{"formula": "K3Nb3Sb3I6F19", "sg": "Ibam", "xc": "ML-GW (G0W0@r²SCAN)", "estimated spin-orbit-corrected direct band-gap energy [eV]": 3.37}
{"formula": "Ra10K3Fr2Cl5O30", "sg": "C2/m, no. 12", "xc": "ML-HSE06", "estimated spin-orbit-corrected direct band-gap energy [eV]": 4.46}
{"formula": "TlAlSe2", "sg": "I4/mcm", "xc": "ML-HSE06", "estimated spin-orbit-corrected direct band-gap energy [eV]": 0.99}
{"formula": "CsPt(HF2)F4", "sg": "C2", "xc": "ML-r²SCAN", "estimated spin-orbit-corrected direct band-gap energy [eV]": 2.71}